These calculated values have been blurred a little, so none is exact.

If approximate r2SCAN (Ansatz, on VASP's structure) is used for sample 5 of the contact of amorphous Ti0.50Si0.50 on silicon with Si replaced by B at plane 4, site 1 (4 Si neighbours), the resulting impurity segregation energy from the bulk is -0.6 eV.
Estimated VBO (film − the substrate) for F-43m AlSb(110) on Im-3 CoSb3(110) (approximate r2SCAN+rVV10 with HSE06 band edges): -0.5 eV.
Based on approximate r2SCAN+rVV10 with HSE06 band edges, the CBO (top layer − the bottom layer) for a bilayer with WSeTe on top of PtSe2 is estimated at about 0.7 eV.
The approximate HSE06 metastable double acceptor level (-1/-2) below Ec for the F-vacancy pair (F_O–V_Sc) in cubic Sc2O3 is 5.1 eV.
The value we adopt for the approximate r²SCAN interfacial segregation energy relative to bulk Si0.75Ge0.25 of Al replacing Ge or Si at the interface between Si0.75Ge0.25 and the Si(001) substrate (0.84×10¹⁴ per cm²) (remark: the alloy is an ordered stand-in) is 0.04 eV.
With approximate HSE06, the metastable double acceptor level (-1/-2) below Ec for O on P's site next to Zn on Ga's site in zinc-blende GaP (F-43m) is about 0.39 eV.
Here the solute energy relative to the main interface site (Si site, second atomic layer on the Si side) for a substitutional Te impurity (Ge or Si site) at the Ge-on-Si(111) interface (1.95×10¹⁴ per cm²) is given by approximate HSE06 as 0.0 eV.
The approximate r2SCAN+rVV10 with HSE06 band edges value of the CBO (top layer − the bottom layer) for a bilayer with CdPSe3 on top of WS2 is about -0.1 eV.
Evaluating the ideal work of separation (W_sep) for P-3m1 TiSe2(0001) on C2/c ZnSiO3(010) (remark: this method failed a lab check: work of separation) with approximate r2SCAN+rVV10 gives about 0.7 J m⁻².
For the Be-H pair (Be_B–H_i) in cubic BAs, the metastable double acceptor level (-1/-2) above Ev expected from approximate r²SCAN is 1.07 eV.
We report the approximate r²SCAN upper-bound migration barrier for 3D percolation for Ti_i migration in zircon-type HfSiO4 (net charge +4) (remark: r2SCAN's barrier changed by +0.55 eV from the smaller supercell to the larger, so it may not be converged in the cell's size) as 1.88 eV.
We consider a bilayer with ZrNBr on top of MoSe2 (remark: this method failed a lab check: barrier for holes), for which the approximate r2SCAN+rVV10 with HSE06 band edges VBO (bottom layer − the top layer) is about 1.58 eV.
Going by approximate r2SCAN with HSE06 band edges, the ΦBp for Nb3Ge on 4H-SiC(000-1) (remark: this method failed its lab check) should be about 2.77 eV.
The approximate r2SCAN+rVV10 result for the separation work of Cu(001) deposited on ZrC(001) (rock salt type) is about 2.35 J m⁻².
